Machine-learning estimates for real and hypothetical materials (not calculations)

| Crystal | Symmetry | Theory | Bulk resistivity at room temperature [μΩ cm] |
|---|---|---|---|
| Ge2Mn | No. 63 | ML-GGA-PBEsol | 56 |
| CoTe12V3W2 | No. 156 | ML-PBEsol+SOC | 141 |
| Al2BeHo2Ti7 | No. 38 | ML-r2SCAN meta-GGA | 142 |
| LaY | No. 221 | ML-GGA-PBEsol | 54 |